ML estimates for known or invented materials (not simulated directly):

In0.6875Al0.3125P/In0.5Al0.5As on GaAs(110) by ML-HSE06 with spin–orbit coupling (remark: this method failed a lab check) → VBO (first layer relative to the second layer) -0.5 eV